Surrogate-model predictions

compound  theory  remark  work of separation W_sep [J/m²]
Cmcm TiSi2(021) on a Fm-3m Rb2S(110) substrate  ML-r2SCAN+rVV10  this method failed a lab check: work of separation  0.75